# Values estimated by a neural network (not calculations)

[ML-r2SCAN meta-GGA] Ba₈CrIr₇F₄₀ (2̄11) surface (No. 2): surface energy σ = 0.5 J/m2
[ML-r2SCAN meta-GGA] InP(100) covered by NiSi: interface energy = 1.2 J/m2
[ML-r2SCAN meta-GGA] ZrIn (Pm-3m), (321) surface: workfunction = 3.9 eV
[ML-r2SCAN meta-GGA] Sc₂IrTa₃ (No. 194): bulk modulus K = 160 GPa
[ML-r2SCAN+rVV10] Ba2ZrTe2S2 (I4/mmm), (100) surface, from the bulk band edges: E_vac − E_VBM = 4.7 eV
[ML-HSE06 hybrid DFT] Ra₅O₆ (No. 12): formation energy per atom = -2.2 eV/atom
[ML-r2SCAN+rVV10] glassy Si₀.₇₈Ca₀.₁₈Al₀.₀₄O₁.₈ (remark: a learned potential made the glass): gravimetric density = 2.4 g/cm³
[ML-r2SCAN+rVV10] Al3TlBi4Te5 (Cm): estimated band gap = 0.5 eV
[ML-r2SCAN meta-GGA] B₂O₂S (No. 8) (remark: without LO-TO splitting): maximum zone-center phonon frequency (no LO-TO splitting) = 1542 cm^-1
[ML-HSE06+SOC] InAsSb (Sb content 12.5%)/AlGaSb (Al content 62.5%) heterostructure on a (110) InP substrate (remark: this method failed a lab check): CBO (Al₀.₆₂₅Ga₀.₃₇₅Sb − InAs₀.₈₇₅Sb₀.₁₂₅) = 0.8 eV
[ML-r2SCAN+rVV10 with HSE06 band edges] Ta(110)–1L MoTe₂ interface (remark: this method failed a lab check): n-type barrier height = 0.7 eV
[ML-r2SCAN+rVV10] glassy Mg₆P₁₃Se₈₁ (remark: a learned potential made the glass): E_form = 0.0 eV/atom